ZnFeSe₂ [P2₁/m, #11] was studied in ML-r2SCAN+rVV10, where its heat of formation equals -0.49 eV per atom.
Within ML-r2SCAN+rVV10 with HSE06 band edges, P63mc AlN(10-10) on Pm-3m SrMnO3(100) is found to have a valence band discontinuity ΔE_v (positive if higher in AlN) of 0.19 eV.
SrCa₃Ge₄O₁₀ [Pc, #7] was studied in ML-r2SCAN, where its electron band mass equals 0.96 m_0.
The (11-20) surface of Ca4Cu3Zn2P5 [P63/mmc] was studied in ML-r2SCAN+rVV10, where its ionization potential (IP) equals 3.73 eV.